Approximate values from a learned model for possibly hypothetical materials.

When the InAlAs (50% In)–InAlAs (62.5% In) heterointerface grown on GaSb(001) is calculated with ML-HSE06+SOC (remark: this method failed a lab check), the hole barrier from the first layer into the second is -0.04 eV.